# Properties predicted by machine learning (not first-principles results)

1. Ca₂Pd₃CuZn₄ [P4̄m2]: ML-r²SCAN reflectance (450 nm) 59.6 %
2. BaCu₅In₂ [Immm]: ML-r²SCAN reflectance (450 nm) 54.0 %